Learned estimates of DFT results for possibly hypothetical materials.

According to ML-DFT (r2SCAN), Be5Au/AlGaSb2(001) has a specific interface energy γ_i of 0.91 J m⁻².
According to ML-hybrid DFT (HSE06), the (110) facet of Zn4CaO5 (space group I4/m) (from the bulk band edges) has a VBM depth below vacuum of 5.62 eV.
At the ML-GW (G0W0 from r²SCAN) level, WO(P2O7) (space group C2/m) shows a predicted bandgap energy of 4.42 eV.
At the ML-DFT (r2SCAN) level, the (Co_C + C_Co) defect complex in CaCo2C2 (space group I4/mmm) (charge: 0) shows a site-exchange energy for two neighboring atoms of 3.72 eV.
At the ML-r²SCAN+rVV10 level, TaB2(10-11) (P6/mmm)/ThRh3(100) (Pm-3m), fit 4 (remark: this method failed a lab check) shows an ideal work of separation (W_sep) of 4.58 J m⁻².
According to ML-DFT (r2SCAN), (Ga2O3)0.73(La2O3)0.27 glass (remark: a learned potential made the glass) has a formation energy E_f of -2.63 eV/atom.
According to ML-r²SCAN+rVV10, monolayer Bi2Se3 on 1T-TaS2 has a work per unit area to rigidly separate the interface of 0.27 J m⁻².
At the ML model of the study of a defect (r²SCAN, against HSE06's band edges, with one trapped carrier's self-interaction removed) level, a substitutional phosphorus impurity at the sulfur site in Na2Li2Zn3S5 (space group R3m) (remark: further charges may be stable) shows a defect formation energy (DFE) with E_F at the center of the band gap, under defect-favoring growth conditions of 0.60 eV.
According to ML-hybrid DFT (HSE06), the (100) facet of Ga3ZrO6 (space group P2_1/c) (from the bulk band edges) has a VBM depth below vacuum of 6.92 eV.
According to ML-DFT (r2SCAN), the (0001) facet of KCeGa2N2 (space group P31m) has a surface energy γ of 0.34 J m⁻².
According to ML-DFT (r2SCAN), AcB2 (space group P6/mmm) has an elastic shear modulus of 80 GPa.
At the ML-r²SCAN+rVV10 level, P-3m1 SrZn2As2(0001) on Fm-3m Cu(100) (remark: this method failed a lab check) shows an ideal work of separation (W_sep) of 1.83 J m⁻².